# Approximate values from a learned model for materials that may not exist (not calculations)

ML-RPBE run on ThNiRhSi2 in P4/nmm, (112) surface finished: adsorption energy of C by RPBE = 2.50 eV
ML-r2SCAN+rVV10 run on Fm-3m HoAs(100) on Fm-3m Ir2P(100), fit 3 (remark: this method failed a lab check) finished: work of separation = 3.27 J/m²
ML-DFT (r2SCAN) run on InZn3Au4Sr2 in P-4m2, no. 115 finished: plasma frequency = 4.84 eV
ML-DFT (r2SCAN) run on SnHfRb2Cs6O8 in Pc, no. 7 finished: electronic permittivity = 3.07
an ML model of the study of adsorption in HSE06+D4 (starting from r2SCAN+rVV10's structures) run on Pb2Zr3C(110) surface in P4132, no. 213 finished: adsorption energy of S by HSE06+D4 = -3.02 eV
ML-r2SCAN+rVV10 run on amorphous Ge20Zr9.3Hf6.4O50.2N14.1 (remark: a learned potential made the glass) finished: Young's modulus = 108 GPa
ML-DFT (r2SCAN) run on Bi2O3 (bismuth sesquioxide) in C2/c, no. 15, (100) facet finished: surface energy = 0.21 J/m2
ML-DFT (r2SCAN) run on AuOsIr2Co2Sm10 in P3m1, no. 156 (remark: 4f levels left out) finished: predicted band gap = 0.00 eV
ML-r2SCAN+rVV10 run on amorphous Hf27.4Sc10.1O47.5N15 (remark: a learned potential made the glass) finished: Young's modulus = 155 GPa
ML-DFT (r2SCAN) run on La (lanthanum metal) in P63/mmc, no. 194, dilute Cu dopant finished: heat of solution from its element = 0.44 eV
ML-r2SCAN+rVV10 run on amorphous aluminum titanium zirconium oxide (Al0.71Ti0.16Zr0.13O1.645) (remark: a learned potential made the glass) finished: Young's modulus = 152 GPa
ML-r2SCAN+rVV10 run on SnAlY in C2/c, no. 15 finished: formation energy = -0.58 eV/atom